| Compound | Space group | Functional | E_vac − E_VBM [eV] |
|---|---|---|---|
| Ba3Ga2TiO8 (10-13) surface | P-3m1 | ML-DFT (r2SCAN) | 4.72 |